Surrogate-model predictions

Calculations on I4/mcm Ta2Ni(110) on F-43m DyNiSb(110) with surrogate r2SCAN+rVV10 (remark: this method failed a lab check: work of separation) yield a W_sep of 3.41 J m-2.
With surrogate r2SCAN+rVV10, we obtain for CaAg(111) [Cmcm]/Th(100) [Fm-3m] a W_sep of 1.41 J m-2.
With surrogate r2SCAN+rVV10, we obtain for HfB2(10-11) [P6/mmm]/PdAs2(110) [Pa-3] a W_sep of 2.44 J m-2.
Calculations on I4/mmm In(110) on Cmcm YGe3(010) with surrogate r2SCAN+rVV10 yield a W_sep of 1.59 J m-2.
With surrogate r2SCAN+rVV10, we obtain for Pm-3m HoTl(110) on R-3c LaAlO3(11-20) (remark: this method failed a lab check: work of separation) a W_sep of 2.05 J m-2.
With surrogate r2SCAN+rVV10, we obtain for TiSi(110) [Pnma]/SiO2(100) [I-42d] (remark: this method failed a lab check: work of separation) a W_sep of 2.53 J m-2.
With surrogate r2SCAN+rVV10, we obtain for Pbca ZnSb(100) on Pnma Na2S5(011) a W_sep of 0.23 J m-2.
Calculations on YZn(110) [Pm-3m]/Ca2AsI(10-14) [R-3m] with surrogate r2SCAN+rVV10 (remark: this method failed a lab check: work of separation) yield a W_sep of 0.86 J m-2.
Calculations on Pnma Co2Si(001) on P-6m2 InSe(0001) with surrogate r2SCAN+rVV10 (remark: this method failed a lab check: work of separation) yield a W_sep of 1.15 J m-2.
Calculations on TiAl(001) [P4/mmm]/HfC(100) [Fm-3m] with surrogate r2SCAN+rVV10 yield a W_sep of 3.44 J m-2.
With surrogate r2SCAN+rVV10, we obtain for RuAl2(111) [Fddd]/GeS(001) [Pnma] a W_sep of 1.23 J m-2.
With surrogate r2SCAN+rVV10, we obtain for PdTe(0001) [P63/mmc]/GaS(0001) [P63/mmc] (remark: this method failed a lab check: work of separation) a W_sep of 0.56 J m-2.